# ML estimates for known or invented materials (not first-principles results)

At the ML-r2SCAN with HSE06's shift level, amorphous SiBOxNy (Si:B = 90:10, O:N = 89:11) (remark: a learned potential made the glass; this method failed a lab check) shows a predicted Tauc optical gap of 6.46 eV.

According to ML-DFT-r2SCAN, Sn(NbO4)(OH) (P-1) has an electron effective mass m* of 1.45 mₑ.

At the ML-DFT-r2SCAN level, TaCo2Ir (No. 123) shows a shear modulus μ of 137 GPa.

According to ML-DFT-r2SCAN, CsY3Hf2N6 (No. 4) has a B0 of 132 GPa.

According to ML-DFT-r2SCAN, Ca2Cu3 (No. 64) has a plasma frequency of 4.20 eV.

At the ML-DFT-r2SCAN level, Mn2CrCu4O8 (No. 65) shows a plasma frequency of 1.26 eV.

At the ML-DFT-HSE06 level, TlRhO2(OH)2 (No. 15) shows a predicted electronic band gap of 2.07 eV.

According to ML-DFT-r2SCAN, the amorphous ZrO2/largely disordered LuTi interface (remark: a learned potential made the glass) has an unrelaxed W_sep of 5.19 J m-2.